LiAsN2 (space group I-42d, tetragonal) | ML-HSE | electronic permittivity 4.39